Machine-learning estimates (not simulated directly).

monoclinic barium zinc silicide (Ba2ZnSi2) in C2/m was studied in ML-DFT-r2SCAN, where its estimated band gap equals 0.0 eV.
Within ML-r²SCAN with HSE06 band edges, Va_K in triclinic potassium gallium telluride (KGaTe3) in P1 (remark: further charges may be stable) is found to have a transition level ε(-/0) measured from the VBM of 0.3 eV.
triclinic strontium cobalt vanadium oxide (SrCo3V4O12) in P1 was studied in ML-r²SCAN+U, where its effective mass of a hole (m*h) equals 8 m₀.
the crystalline TaYC2–a-Al2O3 interface was studied in ML-DFT-r2SCAN (remark: a learned potential made the glass; this method failed a lab check), where its metal gate effective work function equals 4.1 eV.
monoclinic AcBaCs8Nb10O30 in C2/m was studied in ML-DFT-r2SCAN, where its bulk elastic modulus equals 77 GPa.
monoclinic zirconium niobium nitride (ZrNb2N3) in C2/m was studied in ML-DFT-r2SCAN, where its formation energy per atom equals -1.5 eV per atom.
bilayer Rb2Sn(OH)6 was studied in ML-r²SCAN+rVV10 (remark: this method failed a lab check), where its work of adhesion (Wad) equals 0.42 J m-2.
trigonal lanthanum lutetium selenide (La2LuSe3) in P-3m1 was studied in ML-DFT-r2SCAN, where its formation energy per atom equals -2.1 eV per atom.